Task: estimate the ML-HSE06 result for a (100)-oriented surface of GaInO$_{5}$Zn$_{2}$ (space group Imma) (from the bulk band edges).
Answer: ionization energy 6.9 eV

Task: estimate the ML-HSE06 result for a (110)-oriented surface of GaO$_{6}$Pb$_{2}$Ta (space group I4/m) (from the bulk band edges).
Answer: ionization energy 5.8 eV

Task: estimate the ML-r2SCAN result for a (010)-oriented surface of Al$_{4}$O$_{18}$Si$_{5}$Zn$_{2}$ (space group Cccm) (from the bulk band edges).
Answer: ionization energy 8.4 eV

Q: What does ML-HSE06 give for a (11$\bar{2}$0)-oriented surface of LaO$_{6}$RuSr$_{2}$ (space group R$\bar{3}$) (from the bulk band edges)?
A: The ionization energy is 6.1 eV.